Surrogate-model predictions

Calculations on the C$_{\mathrm{i}}$–Zr$_{\mathrm{Sn}}$ center in cassiterite (stannic oxide) with estimated HSE (remark: shallow levels aren't counted) yield a (4+/2+) charge transition level above the VBM of 1.8 eV.